Machine-learning estimates for known or invented materials (not simulated directly).

K3Sr2UTe6 [C2/m], (110) surface, from the bulk band edges by ML-HSE06 -> valence band maximum below the vacuum level 4.56 eV
K3GaS3(010) slab [P2_1/c], from the bulk band edges by ML-HSE06 -> valence band maximum below the vacuum level 4.49 eV
Ca3NiMnO6(11-20) slab [R-3c], from the bulk band edges by ML-r2SCAN+U -> valence band maximum below the vacuum level 4.01 eV
Zn2Cd4SiGeSe4(310) slab [Cmc2_1], from the bulk band edges by ML-r2SCAN+rVV10 -> valence band maximum below the vacuum level 5.08 eV
Mg2Sb2O7(111) slab [C2/m], from the bulk band edges by ML-HSE06 -> valence band maximum below the vacuum level 8.55 eV
MgZn3O4(150) slab [Cmc2_1], from the bulk band edges by ML-r2SCAN -> valence band maximum below the vacuum level 6.07 eV
Cu2BeGeS4(110) slab [I-42m], from the bulk band edges by ML-r2SCAN -> valence band maximum below the vacuum level 5.58 eV
MnNiF6(100) slab [Fm-3m], from the bulk band edges by ML-HSE06 -> valence band maximum below the vacuum level 10.49 eV
Hf3Zr2O10 [P-1], (001) surface, from the bulk band edges by ML-HSE06 -> valence band maximum below the vacuum level 8.24 eV
C14H18O8 [P21], (10-2) surface, from the bulk band edges by ML-HSE06 -> valence band maximum below the vacuum level 6.81 eV
cuprous ferrite (CuFeO2) [P-42_1m], (110) surface, from the bulk band edges by ML-r2SCAN+U -> valence band maximum below the vacuum level 5.50 eV
AuAlWO6 [Pmma], (001) surface, from the bulk band edges by ML-HSE06 -> valence band maximum below the vacuum level 8.73 eV